Estimated by a model fitted to DFT

Compound  Functional  Remark  Result
YPt₃(111) (Pm3̄m) with a CoSi₂(111) (Fm3̄m) overlayer  estimated r²SCAN+rVV10  -  interface separation energy 3.36 J/m^2
Bi₄Se₃(0001) (R3̄m) with an AuSn₄(001) (Ccce) overlayer  estimated r²SCAN+rVV10  -  interface separation energy 0.48 J/m^2
YbHg(110) (Pm3̄m) with a Dy(0001) (P6₃/mmc) overlayer  estimated r²SCAN+rVV10  -  interface separation energy 1.92 J/m^2
CaSe(100) (Fm3̄m) with a CuAl₂(110) (I4/mcm) overlayer  estimated r²SCAN+rVV10  this method failed a lab check: work of separation  interface separation energy 0.79 J/m^2
R-3m PdCoO2(0001) on P63/mcm Zr5Al3C(0001)  estimated r²SCAN+rVV10  -  interface separation energy 5.33 J/m^2
InGaAs₂(100) (P4̄m2) [zincblende (110)] with a TaN(100) (Fm3̄m) overlayer  estimated r²SCAN+rVV10  this method failed a lab check: work of separation  interface separation energy 1.25 J/m^2
V₆Si₅(010) (Ibam) with an In(110) (I4/mmm) overlayer  estimated r²SCAN+rVV10  -  interface separation energy 2.15 J/m^2
Rh(100) (Fm3̄m) with a PdGe(111) (Pnma) overlayer  estimated r²SCAN+rVV10  -  interface separation energy 4.09 J/m^2
TaS₂(0001) (P6₃/mmc) with a Hf₃Al₃C₅(0001) (P6₃/mmc) overlayer  estimated r²SCAN+rVV10  -  interface separation energy 3.17 J/m^2
TiC(100) (Fm3̄m) with a ScSe(100) (Fm3̄m) overlayer  estimated r²SCAN+rVV10  -  interface separation energy 1.42 J/m^2
BaNiF₆(101̄0) (R3̄m) with a ZrO₂(100) (Pca2₁) overlayer  estimated r²SCAN+rVV10  -  interface separation energy 0.77 J/m^2
MgPd(111) (Pm3̄m) with a FePd(101) (P4/mmm) overlayer  estimated r²SCAN+rVV10  -  interface separation energy 2.87 J/m^2
ZrCoBi(100) (F4̄3m) with a LaMg₂(100) (Fd3̄m) overlayer  estimated r²SCAN+rVV10  this method failed a lab check: work of separation  interface separation energy 2.11 J/m^2
P21/m HfTe3(001) on P4/nmm TaMoN(001)  estimated r²SCAN+rVV10  -  interface separation energy 1.02 J/m^2
BaSrTi₂O₆(100) (I4mm) [perovskite (110)] with a B₆O(011̄2) (R3̄m) overlayer  estimated r²SCAN+rVV10  -  interface separation energy 2.16 J/m^2
W(110) on WO3(010) (monoclinic tungsten trioxide structure)  estimated r²SCAN+rVV10  this method failed a lab check: a work of adhesion's change between two substrates  work of interfacial separation per unit area 1.86 J/m^2
SrMg₂Bi₂(101̄1) (P3̄m1) with a V₂AlC(0001) (P6₃/mmc) overlayer  estimated r²SCAN+rVV10  this method failed a lab check: work of separation  interface separation energy 1.92 J/m^2
Na₂S(111) (Fm3̄m) with an AgScSe₂(101̄2) (P3̄m1) overlayer  estimated r²SCAN+rVV10  -  interface separation energy 0.45 J/m^2
TaRuSb(110) (F4̄3m) with a CuInO₂(011̄2) (R3̄m) overlayer  estimated r²SCAN+rVV10  -  interface separation energy 2.2 J/m^2
MgF₂(110) (P4₂/mnm) with a Co₂MnAl(100) (Fm3̄m) overlayer  estimated r²SCAN+rVV10  this method failed a lab check: work of separation  interface separation energy 0.86 J/m^2
Tm₂O₂S(0001) (P3̄m1) with a BP(111)B (F4̄3m) overlayer  estimated r²SCAN+rVV10  -  interface separation energy 1.56 J/m^2
AlF₃(011̄2) (R3̄c) with a MgI₂(0001) (P3̄m1) overlayer  estimated r²SCAN+rVV10  -  interface separation energy 0.18 J/m^2
TiSi₂(010) (Cmcm) with a Nb₃Sn(110) (Pm3̄n) overlayer  estimated r²SCAN+rVV10  -  interface separation energy 4.77 J/m^2
TaIr₃(111) (Pm3̄m) with a Hf₃Al₃C₅(0001) (P6₃/mmc) overlayer  estimated r²SCAN+rVV10  -  interface separation energy 4.8 J/m^2